Estimated by a model fitted to DFT

Task: estimate the ML-estimated r2SCAN+rVV10 result for a LaCu2(10-11)/SrGa4O7(110) stack (remark: this method failed a lab check: work of separation).
Answer: work of separation 2.1 J/m^2

Q: What does ML-estimated r2SCAN+rVV10 give for a PtSn(10-10)/ZnSnP2(101) stack (remark: this method failed a lab check: work of separation)?
A: The work of separation is 1.4 J/m^2.

Q: What does ML-estimated r2SCAN+rVV10 give for a PtS(110)/ZrS3(001) stack?
A: The work of separation is 0.5 J/m^2.

Q: What does ML-estimated r2SCAN+rVV10 give for a MgSc2S4(110)/Cu2SiSe3(010) stack?
A: The work of separation is 0.7 J/m^2.

Q: What does ML-estimated r2SCAN+rVV10 give for Cmcm YGe3(010) on I4/mmm TaNi2(110)?
A: The work of separation is 4 J/m^2.

Q: What does ML-estimated r2SCAN+rVV10 give for the CuZn(110)–zircon-type YVO4(100) interface (remark: this method failed a lab check: a work of adhesion's change between two substrates)?
A: The work of separation is 0.6 J/m^2.

Task: estimate the ML-estimated r2SCAN+rVV10 result for a Pd(111)/CuInSe2(110) stack (remark: this method failed a lab check: work of separation).
Answer: work of separation 1.8 J/m^2

Q: What does ML-estimated r2SCAN+rVV10 give for a Pt5Se4(001)/Ir(111) stack?
A: The work of separation is 2.3 J/m^2.

Task: estimate the ML-estimated r2SCAN+rVV10 result for a LiC(101)/KTbS2(10-11) stack.
Answer: work of separation 0.4 J/m^2

Task: estimate the ML-estimated r2SCAN+rVV10 result for P-3m1 HfS2(0001) on Pnnm CaCl2(010).
Answer: work of separation 0.2 J/m^2

Task: estimate the ML-estimated r2SCAN+rVV10 result for a ScS(100)/BaH2(100) stack (remark: this method failed a lab check: work of separation).
Answer: work of separation 0.9 J/m^2

Q: What does ML-estimated r2SCAN+rVV10 give for a β-W(100)/ZnGeAs2(100) stack (remark: this method failed a lab check: work of separation)?
A: The work of separation is 3.2 J/m^2.